Properties predicted by machine learning for real and hypothetical materials (not first-principles results)

According to ML-PBE0, AlO2 (I4/mmm, No. 139) has a predicted band gap E_g of 5.69 eV.
According to ML-GW (G0W0@r²SCAN), Sc13Hf3O27 (P-1, No. 2) has a predicted band gap E_g of 2.32 eV.
At the ML-HSE06 level, MgLa4O7 (C2/m, No. 12) shows a predicted band gap E_g of 4.29 eV.
At the ML-HSE06 level, Cr2GdCsO8 (C2/c, No. 15) shows a predicted band gap E_g of 3.90 eV.
According to ML-HSEsol, AlMgSbTe (R3m, No. 160) has a predicted band gap E_g of 2.15 eV.
At the ML-HSE06 level, LuSbSe3 (C2/c, No. 15) shows a predicted band gap E_g of 1.67 eV.
According to ML-HSE06, Fe7P6Se24 (P-1, No. 2) has a predicted band gap E_g of 1.33 eV.
At the ML-HSE06 level, VNaRb2S4 (Cm, No. 8) shows a predicted band gap E_g of 2.39 eV.
According to ML-HSE06, Bi2Ag7ScS18Cl8 (R3, No. 146) has a predicted band gap E_g of 2.53 eV.
According to ML-HSE06, Co5O8As (P31m, No. 157) has a predicted band gap E_g of 2.11 eV.
According to ML-HSE06, Sn2LiP3O10 (P2_1/c, No. 14) has a predicted band gap E_g of 4.71 eV.
At the ML-HSE06 level, PbPd4GeAs2 (Pm, No. 6) shows a predicted band gap E_g of 0.00 eV.
At the ML-HSEsol level, Mg14GeTe7S11 (C2/c, No. 15) shows a predicted band gap E_g of 1.65 eV.
According to ML-DD-r²SCANH, AsOF3 (I4_1/a, No. 88) has a predicted band gap E_g of 9.58 eV.
At the ML-HSE06 level, NiTl2GeO4 (P-1, No. 2) shows a predicted band gap E_g of 2.64 eV.
At the ML-HSE06 level, BaTiO4H2 (Cc, No. 9) shows a predicted band gap E_g of 5.15 eV.